Estimates for ideal, clean interfaces

{"formula": "Pm-3m TaIr3(110) on a Pm-3m SrTl(111) substrate", "xc": "ML-estimated r2SCAN+rVV10", "ideal work of separation (W_sep) [J m⁻²]": 3.01}
{"formula": "Im-3m Ta(110) on a P6/mmm NdGa2(0001) substrate", "xc": "ML-estimated r2SCAN+rVV10", "ideal work of separation (W_sep) [J m⁻²]": 3.49}
{"formula": "Fm-3m TbTe(100) on a P4_2/mnm IrO2(101) substrate", "xc": "ML-estimated r2SCAN+rVV10", "ideal work of separation (W_sep) [J m⁻²]": 2.59}
{"formula": "Fm-3m MgO(100) on an I4_1/a SrAu2O4(100) substrate", "xc": "ML-estimated r2SCAN+rVV10", "ideal work of separation (W_sep) [J m⁻²]": 0.99}
{"formula": "P4/mmm TaRu(110) on a Pm-3m PrHg(110) substrate", "xc": "ML-estimated r2SCAN+rVV10", "ideal work of separation (W_sep) [J m⁻²]": 2.78}
{"formula": "Pm-3m SrMg(100) on a Fm-3m Pt(100) substrate", "xc": "ML-estimated r2SCAN+rVV10", "ideal work of separation (W_sep) [J m⁻²]": 4.37}
{"formula": "Fm-3m Ir(111) on an Im-3m Li(111) substrate", "xc": "ML-estimated r2SCAN+rVV10", "ideal work of separation (W_sep) [J m⁻²]": 3.51}
{"formula": "Im-3m Nb(111) on a F-43m AlP(100) substrate", "xc": "ML-estimated r2SCAN+rVV10", "remark": "this method failed a lab check: work of separation", "ideal work of separation (W_sep) [J m⁻²]": 3.87}
{"formula": "P-31m Ta2N(0001) on P63/mmc Ti3SiC2(0001)", "xc": "ML-estimated r2SCAN+rVV10", "ideal work of separation (W_sep) [J m⁻²]": 6.22}
{"formula": "Pm-3m LuPd(110) on a P6/mmm NbAu2(10-11) substrate", "xc": "ML-estimated r2SCAN+rVV10", "ideal work of separation (W_sep) [J m⁻²]": 3.3}
{"formula": "R-3m RbTmS2(10-14) on a F-43m TiPtSn(110) substrate", "xc": "ML-estimated r2SCAN+rVV10", "ideal work of separation (W_sep) [J m⁻²]": 1.31}
{"formula": "Pm-3m LaSn3(100) on I4/mcm BaTe2(112)", "xc": "ML-estimated r2SCAN+rVV10", "remark": "this method failed a lab check: work of separation", "ideal work of separation (W_sep) [J m⁻²]": 0.94}
{"formula": "Ta(110) bonded to AlPO4(10−12)", "xc": "ML-estimated r2SCAN+rVV10", "remark": "this method failed a lab check: a work of adhesion's change between two substrates", "separation work [J m⁻²]": 1.76}
{"formula": "P63/mmc Ti(10-11) on Cmcm LaRh(010)", "xc": "ML-estimated r2SCAN+rVV10", "ideal work of separation (W_sep) [J m⁻²]": 2.81}
{"formula": "Fm-3m ZrB12(110) on F-43m ScPdSb(110)", "xc": "ML-estimated r2SCAN+rVV10", "remark": "this method failed a lab check: work of separation", "ideal work of separation (W_sep) [J m⁻²]": 2.72}
{"formula": "Ce(001) bonded to NbN(110)", "xc": "ML-estimated r2SCAN+rVV10", "remark": "this method has passed no lab check, and failed one on pairs that react", "separation work [J m⁻²]": 3.54}